# Predictions of a model fitted to DFT for possibly hypothetical materials (not first-principles results)

Al₃Sc(111)/orthorhombic perovskite-structured CaZrO₃(001) by ML-r²SCAN+rVV10 (remark: this method failed a lab check) → interface separation energy 1.3 J m-2
a-SiAlBON (27.3 at.% Si, 8 at.% Al, 6.7 at.% B, 20.9 at.% O and 37.1 at.% N) by ML-r²SCAN+rVV10 (remark: a learned potential made the glass) → modulus of elasticity in tension 181 GPa
Pd₆In₂B (space group Fm3̄m, #225), neutral indium vacancy (VIn), indium-rich environment by ML-r2SCAN meta-GGA → energy of formation 2.2 eV
a-Te-As-Ge (28 at.% As and 20 at.% Ge, balance Te) by ML-r²SCAN+D3 (remark: a learned potential made the glass) → estimated electronic gap not counting tail states 1.0 eV
amorphous germanium tantalum oxide (Ta/(Ge+Ta) = 0.36) by ML-HSE06 hybrid DFT (remark: a learned potential made the glass) → estimated band gap (tail states included) 4.9 eV
MnSbGe₂ (space group P3̄m1, #164) by ML-r2SCAN meta-GGA → formation energy from the elements 0.0 eV atom⁻¹
MgZnTeSe (space group P3m1, #156) by ML-r2SCAN meta-GGA → optical dielectric constant calculated with r2SCAN 5.8
interface of β-Al₀.₇₅In₀.₅Ga₀.₇₅O₃ with β-Al₁.₂₅Ga₀.₇₅O₃, coherently strained to (001)-oriented β-Al₀.₂₅In₀.₂₅Ga₁.₅O₃ by an ML model of a dielectric-dependent hybrid + spin-orbit coupling (remark: this method failed a lab check) → valence-band edge of β-Al₀.₇₅In₀.₅Ga₀.₇₅O₃ above that of β-Al₁.₂₅Ga₀.₇₅O₃ 0.3 eV
Ge₃SiTe₆ (space group P1, #1) by ML-r²SCAN+rVV10 → formation energy from the elements 0.0 eV atom⁻¹
AlAs0.5P0.5/AlP on AlAs0.5625P0.4375(001) by ML-HSE06 + spin-orbit coupling (remark: this method failed a lab check) → conduction-band edge of AlP above that of AlAs₀.₅P₀.₅ -0.2 eV
NbCr₂/AlAs(001) stack by ML-r²SCAN with HSE06 band edges (remark: this method failed a lab check) → φBn 0.8 eV
CaYHf8C3Sb7 (space group R3m), (0001) surface by ML-RPBE → nitrogen adsorption energy calculated with the RPBE functional 0.5 eV
amorphous Si78H9N7Mo6 at 2.258 g/cm³ by ML-r2SCAN meta-GGA (remark: a learned potential made the glass) → static dielectric constant 16
Hf(0001)/monolayer PtTe₂ junction by ML-r²SCAN+rVV10 → ideal work of separation (unrelaxed) 2.0 J m-2
Mg₃Al₂ (space group P4/mbm, #127) by ML-r2SCAN meta-GGA → estimated electronic band gap 0.0 eV
NaVO₂F₂ (space group P2₁, #4), chromium replacing vanadium (Cr_V) by ML-r²SCAN with HSE06 band edges (remark: further charges may be stable) → (+/0) donor level above the valence band 1.8 eV